Approximate values from a learned model for real and hypothetical materials (not first-principles results)

Crystal  Space group  Theory  Estimated least direct gap [eV]
monoclinic In2(CH3)2Te  C2/m  ML-vdW-DF3-opt2  1.2
tetragonal NaCdZnAlS4  I-4  ML-HSE06  3.5
monoclinic ordered GeSe1.5S0.5  C2  ML-r2SCAN  1.9
orthorhombic C20H17NO  Cmcm  ML-r2SCAN+rVV10  2.8